Estimates, from a fitted model

# ML-estimated bandgap [eV]; ML-estimated atomic volume [Å^3]; ML-estimated Debye temperature Θ_D [K]; ML-estimated melting point [K]
Ba2FeW0.8Nb0.2O6 is 1.5 13.4 360 1900
Lu0.6O4Pr0.4V is 3.4 13.7 390 2000
IrNd2O6Sr is 0.67 13.8 360 2000
InSb0.167As0.833 is 0.23 29 240 1000
BiP2Se6Ti is 0.9 25 170 930
HgO0.9Te0.1 is 1.6 18.1 150 930
IO5RbSi is 4.2 16.0 300 990
AgAlMg2Te4 is 2.4 31 190 1200